Surrogate-model predictions

Within ML-HSE06, the Be_Mo-Ta_Mo complex in molybdenite (MoS2) in P63/mmc is found to have a binding energy (positive if they attract) (Be_Mo(0) + Ta_Mo(-1) → Be_Mo–Ta_Mo(-1)) of 0.27 eV.